## Ga1 Mo1 Zr2 (space group P4₂/mnm)
ML-HSE06 results
estimated E_gap: 0.0 eV

## Rb3CaCo2F9 (space group P-1)
ML-HSE06 results
estimated E_gap: 5.0 eV

## Ge10H8Cl2Fe (space group C2/c)
ML-HSE06 results
estimated E_gap: 2.1 eV

## CaMnB2O6 (space group C2/c)
ML-HSE06 results
estimated E_gap: 3.2 eV

## F4 O1 Po1 Si2 (space group Cmcm)
ML-G0W0 with spin-orbit coupling results
estimated E_gap: 4.9 eV

## Al1 As1 Sc1 (space group C2)
ML-HSE06 results
estimated E_gap: 0.0 eV

## F6 Li1 Si1 Tl1 (space group P312)
ML-DD-RSH-CAM with spin-orbit coupling results
estimated E_gap: 8.9 eV

## La3 Sb9 Y2 (space group Fdd2)
ML-HSE06 results
estimated E_gap: 0.0 eV

## Ag1 As2 Se4 (space group Fd-3m)
ML-HSE06 results
estimated E_gap: 0.0 eV

## Na1 Nd1 O12 P4 (space group P2₁)
ML-HSE06 results
remark: 4f levels left out
estimated E_gap: 7.6 eV

## Ga2 O5 Ta1 (space group Pca2₁)
ML-HSE06 results
estimated E_gap: 3.5 eV

## C1 O6 Pt1 Sn1 (space group P2₁)
ML-HSE06 results
estimated E_gap: 2.5 eV